ML estimates for materials that may not exist.

We ran ML-r2SCAN with HSE06 band edges on HfGa3 on 3C-SiC(110) (remark: this method failed a lab check) and found that its barrier height ΦBp is 1.60 eV.

We ran ML-r2SCAN with HSE06 band edges on ScNi2 on top of silicon(111), with segregated Mg (remark: this method failed a lab check) and found that its barrier height ΦBp is 0.76 eV.

We ran ML-r2SCAN with HSE06 band edges on ZrIr2 on Si(111) (remark: this method failed a lab check) and found that its barrier height ΦBp is 0.60 eV.

When Sc2Sb on 4H-SiC(000-1) is calculated with ML-r2SCAN with HSE06 band edges (remark: this method failed a lab check), the barrier height ΦBp is 1.80 eV.

When Sc5Pb3 on N-terminated diamond(001) is calculated with ML-r2SCAN with HSE06 band edges (remark: this method failed a lab check), the barrier height ΦBp is 1.88 eV.

When hafnium disilicide on top of β-Ga2O3(001) is calculated with ML-r2SCAN with HSE06 band edges (remark: this method failed a lab check), the barrier height ΦBp is 4.27 eV.

We ran ML-r2SCAN with HSE06 band edges on dinickel boride on top of O-terminated diamond(100) (remark: this method failed a lab check) and found that its barrier height ΦBp is 2.23 eV.

We ran ML-r2SCAN with HSE06 band edges on titanium aluminum carbide 312 on top of H-terminated diamond(100) (remark: this method failed a lab check) and found that its barrier height ΦBp is 0.45 eV.